Learned estimates of DFT results for possibly hypothetical materials

ML-DFT (r2SCAN) run on trigonal Cs3Na9Bi2Br12N2O44 (space group P31m, trigonal) finished: electron mass (in the ab plane) = 3.9 m_e
ML-DFT (r2SCAN) run on PuCrPbO6 (space group P-31c) finished: electron mass (in the ab plane) = 8.8 m_e
ML-r2SCAN+U run on Li5CoF8 (space group I-4) finished: electron mass (in the ab plane) = 24.9 m_e
ML-r2SCAN+rVV10 run on BaCa2BiAs (space group P4mm) finished: electron mass (in the ab plane) = 0.283 m_e
ML-r2SCAN+U run on ThZr3O8 (space group P-42m) finished: electron mass (in the ab plane) = 0.85 m_e
ML-DFT (r2SCAN) run on hexagonal LaHO (lanthanum oxyhydride) (space group P-6m2, hexagonal) finished: electron mass (in the ab plane) = 0.71 m_e
ML-DFT (r2SCAN) run on rhombohedral Rb2HfW3O12 (space group R-3m, rhombohedral) finished: electron mass (in the ab plane) = 1.48 m_e
ML-r2SCAN+U run on rhombohedral Fe3GeSn2(PO4)6 (space group R3, rhombohedral) finished: electron mass (in the ab plane) = 17.8 m_e
ML-DFT (r2SCAN) run on rhombohedral Rb2PbZn2F8 (space group R-3m, rhombohedral) finished: electron mass (in the ab plane) = 0.77 m_e
ML-DFT (r2SCAN) run on trigonal Ag3Co(CN)6 (silver hexacyanocobaltate) (space group P-31m, trigonal) finished: electron mass (in the ab plane) = 2.09 m_e
ML-r2SCAN+rVV10 run on rhombohedral Cs3BiSe3 (space group R-3, rhombohedral) finished: electron mass (in the ab plane) = 2.73 m_e
ML-DFT (r2SCAN) run on trigonal AcSnFeO6 (space group P-31c, trigonal) finished: electron mass (in the ab plane) = 6.5 m_e
ML-r2SCAN+U run on tetragonal Mg6MnCoO8 (space group P4/mmm, tetragonal) finished: electron mass (in the ab plane) = 13.5 m_e
ML-r2SCAN+U run on K2ScNiOF5 (space group I4mm) finished: electron mass (in the ab plane) = 12.2 m_e
ML-DFT (r2SCAN) run on Zn2WMoN4 (space group P-6m2) finished: electron mass (in the ab plane) = 0.59 m_e
ML-r2SCAN+rVV10 run on tetragonal Rb2SbCl5 (space group I4mm, tetragonal) finished: electron mass (in the ab plane) = 0.95 m_e
ML-r2SCAN+rVV10 run on K3Rb6Tc2N6Cl35 (space group I-4m2) finished: electron mass (in the ab plane) = 11.2 m_e
ML-DFT (r2SCAN) run on trigonal K2OsCdH6 (space group P-3m1, trigonal) finished: electron mass (in the ab plane) = 1.33 m_e
ML-r2SCAN+U run on trigonal PbNiMnF6 (space group P-31c, trigonal) finished: electron mass (in the ab plane) = 1.99 m_e
ML-r2SCAN+rVV10 run on tetragonal Mg2ScO3Br (space group P4/nmm, tetragonal) finished: electron mass (in the ab plane) = 0.69 m_e
ML-r2SCAN+rVV10 run on tetragonal K2NiBr2Cl2 (space group I4/mmm, tetragonal) finished: electron mass (in the ab plane) = 1.44 m_e
ML-r2SCAN+rVV10 run on rhombohedral ZrIClF (space group R3m, rhombohedral) finished: electron mass (in the ab plane) = 2.58 m_e
ML-r2SCAN+rVV10 run on trigonal LiTlCeBr6 (space group P-31c, trigonal) finished: electron mass (in the ab plane) = 45 m_e
ML-r2SCAN+U run on tetragonal CuCoTeO6 (space group P42nm, tetragonal) finished: electron mass (in the ab plane) = 2.44 m_e
ML-DFT (r2SCAN) run on tetragonal NaVN2 (space group I-42d, tetragonal) finished: electron mass (in the ab plane) = 0.97 m_e
ML-DFT (r2SCAN) run on hexagonal Pt3WS8 (space group P63mc, hexagonal) finished: electron mass (in the ab plane) = 0.84 m_e
ML-DFT (r2SCAN) run on Ag3Ga2InSe6 (space group I-4) finished: electron mass (in the ab plane) = 0.098 m_e
ML-DFT (r2SCAN) run on rhombohedral PrAlF6 (space group R-3, rhombohedral) finished: electron mass (in the ab plane) = 6.3 m_e
ML-DFT (r2SCAN) run on rhombohedral Ca2ScTeO6 (space group R-3m, rhombohedral) finished: electron mass (in the ab plane) = 1.13 m_e
ML-r2SCAN+rVV10 run on rhombohedral HgSi2 (space group R3m, rhombohedral) finished: electron mass (in the ab plane) = 0.166 m_e
ML-r2SCAN+rVV10 run on tetragonal O4H12NbN (space group P4/nmm, tetragonal) finished: electron mass (in the ab plane) = 3.5 m_e
ML-r2SCAN+U run on rhombohedral Sr4FeO6 (space group R-3c, rhombohedral) finished: electron mass (in the ab plane) = 5.8 m_e